Compound  Symmetry  Case  Theory  Remark  Result
amorphous Ta0.58La0.27Hf0.15Ox  -  -  ML-r2SCAN with HSE06's shift  a learned potential made the glass; this method failed a lab check  predicted Tauc-plot optical bandgap 4.92 eV
Hf2NbPb(110) slab  P4/mmm  -  ML-DFT (r2SCAN)  -  work function Φ 4.24 eV
NK4B3O5  C2/c  -  ML-hybrid DFT (HSE06)  -  predicted band gap Eg 4.99 eV
amorphous silicon aluminum yttrium titanium oxynitride (Si0.59Al0.22Y0.14Ti0.05O1.463N0.238)  -  -  ML-DFT (r2SCAN)  a learned potential made the glass  formation energy E_f -2.80 eV per atom
O3Si2  Iba2  -  ML-r2SCAN+U  -  shear elastic modulus 40.4 GPa
amorphous S0.51Ge0.41Si0.08  -  -  ML-r2SCAN+D3  a learned potential made the glass  predicted electronic band gap ignoring tail states 1.77 eV
β-(In0.25Ga0.75)2O3/β-AlGaO3 heterostructure, (010) orientation, at the in-plane lattice constant of β-Al0.5Ga1.5O3  -  -  an ML model of a dielectric-dependent hybrid with spin–orbit coupling  this method failed a lab check  VBM of β-In0.5Ga1.5O3 relative to β-AlGaO3 0.09 eV
Cl4Cu4ErTe2  Cmmm  -  ML-DFT (r2SCAN)  4f levels left out  predicted band gap Eg 0.00 eV
pyrite-type F2Mg  -  -  ML-DFT (r2SCAN)  -  mh* 6.6 m0
Mg2Re3W(01-12) slab  R-3  -  ML-DFT (r2SCAN)  -  work function Φ 4.01 eV
F2Sr  Fm-3m  nickel atom occupying a strontium lattice site  ML-hybrid DFT (HSE06)  further charges may be stable  acceptor ionization energy (0/−) 6.62 eV
CdRbSb  P4/nmm  antimony self-interstitial  ML-hybrid DFT (HSE06)  further charges may be stable  (+/0) donor level above the valence band 0.32 eV